Approximate values from a learned model for real and hypothetical materials (not simulated directly):

| Crystal | Theory | Remark | Result |
|---|---|---|---|
| LaSc0.75Y0.25O3/PbSnO3 on La0.5Y0.5ScO3(001) | an ML model of a dielectric-dependent hybrid + SOC | this method failed a lab check | VBO (LaSc0.75Y0.25O3 − PbSnO3) -0.56 eV |
| BaSnO3/LaSc0.5Ga0.5O3 heterojunction grown on PbHfO3(001) | an ML model of a dielectric-dependent hybrid + SOC | this method failed a lab check | VBO (BaSnO3 − LaGa0.5Sc0.5O3) -0.54 eV |
| SrHf0.5Zr0.5O3/NaSb0.5Nb0.5O3 heterojunction grown on SrTiO3(001) | an ML model of a dielectric-dependent hybrid + SOC | this method failed a lab check | VBO (SrZr0.5Hf0.5O3 − NaNb0.5Sb0.5O3) 0.12 eV |
| β-Lu0.75In0.25GaO3/β-AlGaO3 on β-Al0.75Ga1.25O3(010) | an ML model of a dielectric-dependent hybrid + SOC | this method failed a lab check | VBO (β-Lu0.75In0.25GaO3 − β-AlGaO3) 0.36 eV |
| β-Al0.5In0.25Ga1.25O3/β-In0.5Al1.5O3 heterojunction grown on β-Ga2O3(001) | an ML model of a dielectric-dependent hybrid + SOC | this method failed a lab check | VBO (β-Al0.5In0.25Ga1.25O3 − β-Al1.5In0.5O3) 0.34 eV |
| PbGe0.75Ti0.25O3/NaSb0.5Ta0.5O3 heterojunction grown on LaAlO3(001) | an ML model of a dielectric-dependent hybrid + SOC | this method failed a lab check | VBO (PbTi0.25Ge0.75O3 − NaTa0.5Sb0.5O3) 1.82 eV |
| LaIn0.75Al0.25O3/NaTaO3 heterojunction grown on PrScO3(001) | an ML model of a dielectric-dependent hybrid + SOC | this method failed a lab check | VBO (LaAl0.25In0.75O3 − NaTaO3) 0.21 eV |
| BaSnO3/Bi0.5Y0.5ScO3 heterojunction grown on SrTiO3(001) | an ML model of a dielectric-dependent hybrid + SOC | this method failed a lab check | VBO (BaSnO3 − Y0.5Bi0.5ScO3) -1.77 eV |